Throughout this document, values are a machine-learned model's estimates of what the named functional would produce, not calculations or measurements. Some random noise has been added.

At the ML-estimated HSE06 level, the binding energy (cost of moving the two defects far apart, all species neutral) for a single Bi atom replacing Zn next to Se on the O sublattice in wurtzite ZnO is about -0.3 eV.
The binding energy (drop in energy from two distant neutral defects to one neutral pair) that ML-estimated HSE06 assigns to vanadium at an interstitial site as a nearest neighbour of Sc on the Si sublattice in Si2N2O is 5.9 eV.
For a system consisting of the nearest-neighbour pair of the As_N substitutional defect and a single Ag interstitial in wurtzite GaN (remark: all defects neutral), the ML-estimated HSE06 pairwise binding energy is 0.80 eV.
For the defect-pair binding energy of the nearest-neighbour pair of the As_N substitutional defect and one B atom in an interstitial position in AlN (remark: all defects neutral), ML-estimated HSE06 yields 0.9 eV.
[ML-estimated HSE06] The neutral-pair binding energy for the Mg_Ti substitutional defect next to the Se_O substitutional defect in tetragonal SrTiO3 is 0.77 eV.
We consider Si substituting for O and the Al interstitial in adjacent positions in the Cu2O lattice, for which the ML-estimated HSE06 neutral complex binding energy is 1.7 eV.
ML-estimated HSE06 puts the neutral-state binding energy for anatase TiO2 containing the Y_Ti substitutional defect and the V_Ti defect as nearest neighbours at -1.32 eV.
